Estimates, from a fitted model

# ML-estimated band-gap energy [eV]
Cmc21 Ba2ScGa0.92Al0.08Te5 1.02
Zn3Mn3Li23I2N13 2.02
Li2Bi0.05Ir0.95O3 0.38
LiMgP0.8V0.2O4 3.88
Sr2Ca2Ga4O10 4.60
BaBiTe2.98Se0.02 0.33
La1.8Pr0.2In0.33AsS5 2.08
Mg0.91Li0.09Ta3Bi4O12 3.43
NaInGa4Hg10Se18 1.35
Ca3Se3O10 5.01
Immm PdK2S2 1.71
Bi2ScClO4 2.55
Ama2 EuGeHgTe4 1.20
Rb0.2Na1.8Ga2SnS6 2.72
FeCdGd3S7 1.54
Sr0.27Ca0.73Zn2P2 1.63